Estimated by a model fitted to DFT

tetragonal bismuth oxyselenide (103)/cubic silver chloride (110) interface; surrogate r²SCAN+rVV10; W_sep 0.8 J m-2
tetragonal niobium phosphide (101)/cubic MgPd(110) interface; surrogate r²SCAN+rVV10; W_sep 2.5 J m-2